| crystal | symmetry | functional | predicted band gap [eV] |
|---|---|---|---|
| Sn₃Ga₂₀Zn₁₈Sc₂ | No. 7 | ML-DFT-r2SCAN | 0.00 |